ML-HSE06 predicts that Zn2MoO4 (space group P4_122, tetragonal) has a refractive index of 2.25. ML-r2SCAN+U predicts that NiIn2CrO6 (space group C2/c, monoclinic) has a transverse sound speed of 3.12 km/s. ML-r2SCAN predicts that Ga6Ni13Pt2 (space group I4/mmm, tetragonal) has a hydrostatic bulk modulus of 203 GPa. ML-r2SCAN+rVV10 with HSE06 band edges gives a Si_{Ga} center in AgZnGaTe3 (space group Cm, monoclinic) (at the allowed chemical potentials that minimize its formation energy) (remark: further charges may be stable) a formation energy with Fermi level at valence band top (charge +1) of 0.32 eV. ML-r2SCAN predicts that CrCo2Zn (space group P4/mmm, tetragonal) has a size of the spin polarisation at Fermi level of 2.5 %. ML-r2SCAN gives ZrAg3B2Se2 (space group P3m1, trigonal) a reflectance (450 nm) of 37.1 %. ML-r2SCAN gives LaPtRh3 (space group I4mm, tetragonal) a states at Fermi level of 0.83 per eV per atom. ML-r2SCAN predicts that SrCuHfS3 (space group Cmcm, orthorhombic) has a lowest plasma frequency of 1.04 eV.